ML estimates for possibly hypothetical materials (not first-principles results):

We ran ML-r2SCAN+D4 on the (11-2) surface of monoclinic Zr2Te (#12) and found that its surface energy is 0.91 J/m².
When InAs0.9375Sb0.0625/In0.5Ga0.5As0.25P0.3125Sb0.4375 on InAs(001) is calculated with ML-HSE06+SOC (remark: this method failed a lab check), the hole barrier from the first layer into the second is -0.21 eV.
We ran ML-HSE06 on tetragonal BNbO4 (#109) and found that its predicted band gap is 3.44 eV.
We ran ML-HSE06+SOC on In0.3125Al0.6875P/Al0.625Ga0.375P on GaP(001) (remark: this method failed a lab check) and found that its hole barrier from the first layer into the second is 0.13 eV.
We ran ML-r2SCAN on the Ir(K) alloy at 400 K and found that its free energy of segregation to grain boundaries is -2.13 eV.
We ran ML-r2SCAN on the (110) surface of monoclinic Y2Cr4Zn3C3 (#15) and found that its surface energy is 1.80 J/m².
When amorphous SiO2/HfO2 with an oxide layer of 50% Dy and 50% Zr is calculated with ML-r2SCAN (remark: a learned potential made the glass; this method failed a lab check; the HfO2 is largely crystalline), the threshold shift is -0.233 V.
We ran ML-r2SCAN on amorphous Si26.8Al10.4O50.3N12.6 (remark: a learned potential made the glass) and found that its static dielectric constant is 5.72.